Approximate values: calculated results with some random noise added.

This section concerns Fm-3m KI(100) on P4/nmm WO3(001), whose VBM of KI relative to WO₃ in approximate r2SCAN+rVV10 with HSE06 band edges is about 1.55 eV.
The approximate DFT-r2SCAN value of the (+4/+2) transition level above the valence band for the N_{O}–V_{O} pair in hexagonal La₂O₃ (remark: a level of N_O–v_O may be missing) is 0.86 eV.
Approximate DFT-HSE06 pairing energy (neutral pair from neutral constituents, > 0 is attractive) for the Si_{Sb}–Zn_{Ga} pair in GaSb: about -0.56 eV.
We report the approximate DFT-HSE06 band offset shift (In₀.₅Al₀.₅As − InP) for Al- or In-site Sc at the In₀.₅Al₀.₅As-on-InP(001) interface (areal density 1.43 × 10¹⁴ cm⁻²) as about 0.0 eV.
When RuAl (110) bonded to YB-terminated YB₂ (112̄1) is treated with approximate r2SCAN+rVV10, the interface separation energy is about 3.96 J/m2.
At the approximate DFT-HSE06 level, the pairing energy (neutral pair from neutral constituents, > 0 is attractive) for Mg on Ti's site next to Mg on Ti's site in tetragonal SrTiO3 (I4/mcm) (remark: sensitive to the host's soft mode; the perfect host can distort, which the reference lacks; the host may rearrange around Mg_Ti–Mg_Ti(0); the host may rearrange around Mg_Ti(0)) is -0.3 eV.
For interfacial As-site Sb in the Al₀.₅Ga₀.₅As/GaAs(001) heterostructure (areal density 1.56 × 10¹⁴ cm⁻²), the approximate DFT-r2SCAN band offset shift (Al₀.₅Ga₀.₅As − GaAs) is about 0.01 eV.
Approximate DFT-r2SCAN VBM of Al₀.₅Ga₀.₅As relative to GaAs for the interface of Al0.5Ga0.5As on GaAs(001): about -0.31 eV.
Approximate DFT-HSE06 predicts the metastable (+2/+1) double donor level below the conduction band for the O_{N}–Fᵢ pair in GaN (remark: O_N–F_i(+2) can rearrange into a lower defect) to be 2.81 eV.
Question: For V_{O}-mediated F_{O} diffusion in polar orthorhombic HfO₂ (+1 charge state) (remark: At the highest saddle the closed shell isn't the lowest electronic state; If the spin changes on the way, to 2 unpaired electrons, the barrier in r2SCAN could be as low as 2.42 eV; If the spin changes on the way, to 2 unpaired electrons, the barrier in HSE06 could be as low as 2.57 eV; In r2SCAN, in the smaller cell, this record's own spin lies at only 1.73 eV at the highest saddle of the path with 2 unpaired electrons), what is the energy of the highest-lying transition state in which the impurity atom moves in approximate DFT-HSE06? Answer: 2.45 eV.
At the approximate DFT-HSE06 level, the metastable (0/-1) acceptor level above the valence band for the Na_{Zn}–V_{S} pair in zinc blende SZn is about 0.98 eV.
Q: What is the approximate DFT-r2SCAN grain boundary segregation free energy for Nb in Pt at 400 K? A: about 0.02 eV.
